Approximate values from a learned model for known or invented materials (not first-principles results).

Calculations on tetragonal MnNiCaSi₂ in I4̄m2, #119 with ML-r²SCAN yield a plasma frequency of 3.0 eV.
Calculations on Pr3Tl3Hg2Pd in P63/mmc with ML-r²SCAN yield a plasma frequency of 2.7 eV.
Calculations on monoclinic ReLa₁₆I₅Br₃Cl₉ in C2/m, #12 with ML-r2SCAN+rVV10 yield a plasma frequency of 1.4 eV.
Calculations on tetragonal Zr₆Hf₄SiP₄ in P4/mcc, #124 with ML-r²SCAN yield a plasma frequency of 2.9 eV.
With ML-r²SCAN, we obtain for monoclinic Cu₃Rh₈ in C2/m, #12 a plasma frequency of 3.8 eV.
Calculations on orthorhombic PdMgBa in Pnma, #62 with ML-r²SCAN yield a plasma frequency of 3.1 eV.
With ML-r²SCAN, we obtain for HfTi7Nb19Mo13 in C2/c a plasma frequency of 4.5 eV.
With ML-r²SCAN, we obtain for triclinic InAg₄ in P1, #1 a plasma frequency of 7.0 eV.
With ML-r2SCAN, from the Fermi surface, we obtain for trigonal InCa₃Ge₇Te₂₅ in P3m1, #156 a mean plasma frequency of 1.5 eV.
With ML-r²SCAN, we obtain for monoclinic Zn₂AgCu₂ in C2/m, #12 a plasma frequency of 8.7 eV.
Calculations on orthorhombic Ga₂AlSr₃Sb₃ in Pnma, #62 with ML-r2SCAN+rVV10 yield a plasma frequency of 1.4 eV.
With ML-r²SCAN, we obtain for tetragonal Cu₂LaSb₂ in I4̄, #82 a plasma frequency of 3.3 eV.
With ML-r²SCAN, we obtain for Ba2Zn3Ga6SnPd2 in C2/c a plasma frequency of 3.8 eV.
Calculations on HfZrB4 in P6/mmm with ML-r²SCAN yield a plasma frequency of 4.7 eV.
With ML-r²SCAN, we obtain for La6AgAl2 in Immm a plasma frequency of 1.6 eV.
Calculations on monoclinic In₂Rh₄Ca₃ in C2/m, #12 with ML-r²SCAN yield a plasma frequency of 3.1 eV.
With ML-r²SCAN, we obtain for hexagonal Pd₃La₃Te₄ in P6₄22, #181 a plasma frequency of 1.3 eV.
Calculations on V2Mn6Mo3 in C2/m with ML-r²SCAN yield a plasma frequency of 2.4 eV.
Calculations on rhombohedral CuNiCaSi in R3m, #160 with ML-r²SCAN yield a plasma frequency of 5.5 eV.
With ML-r²SCAN, we obtain for orthorhombic Cu₂TeGa in Pmmn, #59 a plasma frequency of 5.1 eV.
Calculations on rhombohedral AuRh₄MgHf₂Ca₅ in R3̄m, #166 with ML-r²SCAN yield a plasma frequency of 3.1 eV.
Calculations on rhombohedral ZnRh₃Sm₂ in R3̄m, #166 with ML-r²SCAN yield a plasma frequency of 4.0 eV.
With ML-r²SCAN, we obtain for tetragonal GaInIr₂ in P4/mmm, #123 a plasma frequency of 5.9 eV.
With ML-r²SCAN, we obtain for rhombohedral Au₃Pd₃CuHo₄Ca₄ in R3̄, #148 a plasma frequency of 2.9 eV.
With ML-r²SCAN, we obtain for tetragonal BeTaSi₂ in P4/nmm, #129 a plasma frequency of 4.4 eV.
With ML-r2SCAN+rVV10, we obtain for CaCuSb in P63/mmc a plasma frequency of 0.6 eV.
Calculations on tetragonal Mg₄Y₃ in I4/mmm, #139 with an ML model of the bands' velocities (r2SCAN, with PBEsol's spin-orbit correction) yield a plasma energy in r2SCAN of 3.2 eV.
With ML-r²SCAN, we obtain for tetragonal Ni₂CuP₂ in P4̄c2, #116 a plasma frequency of 4.7 eV.
With ML-r²SCAN, we obtain for cubic Bi₄AlCu₃ in P4̄3m, #215 a plasma frequency of 5.1 eV.
With ML-r²SCAN, we obtain for MgAg4Rh4 in C2/m a plasma frequency of 3.9 eV.
Calculations on triclinic Mo₃Ni₅Co₂Zn₂Ti₂ in P1, #1 with ML-r²SCAN yield a plasma frequency of 2.3 eV.
With ML-r²SCAN, we obtain for orthorhombic GaCu₂Pt₃ in Cmmm, #65 a plasma frequency of 6.1 eV.